Task: estimate the ML-r²SCAN+rVV10 result for the H_O–O_H double antisite in YOH (P4/nmm) (charge: 0).
Answer: energy to exchange two nearby atoms 2.08 eV

Q: What does ML-r2SCAN give for Na7VO6 (P213)?
A: The formation energy is -1.87 eV/atom.